A fitted model's guesses

- Cu2HgSiSe4 (Pmn21), Nd on Hg's site: ML-r2SCAN with HSE06 band edges (remark: further charges may be stable; 4f levels left out) transition level ε(+/0) measured from the VBM 1.04 eV
- amorphous zirconium titanium germanium oxide (Ti/(Zr+Ti+Ge) = 0.37, Ge/(Zr+Ti+Ge) = 0.12): ML-r2SCAN+rVV10 (remark: a learned potential made the glass) material density 4.81 g cm⁻³
- Hf3Ga6Cu2Ge3Pt4 (#2): ML-DFT (r2SCAN) heat of formation -0.58 eV/atom
- SrZnO2 (P3121), (01-12) surface: ML-DFT (r2SCAN) ionisation energy 4.76 eV
- BeMnPaO5 (R-3m), (21-31) surface, from the bulk band edges: ML-hybrid DFT (HSE06) ionisation energy 6.79 eV
- HgMgS (Hg content 43.75%)/Al0.875Ga0.125As0.25P0.75 heterostructure, pseudomorphic on GaAs(110): ML-HSE06 + spin-orbit coupling (remark: this method failed a lab check) valence band step from Al0.875Ga0.125As0.25P0.75 to Hg0.4375Mg0.5625S -0.84 eV
- Ca2BaSb6Se18 (#15), (11-1)-oriented surface, from the bulk band edges: ML-hybrid DFT (HSE06) ionisation energy 5.51 eV
- C7H4AgNO2S2 (#14): ML-hybrid DFT (HSE06) predicted band-gap energy 2.65 eV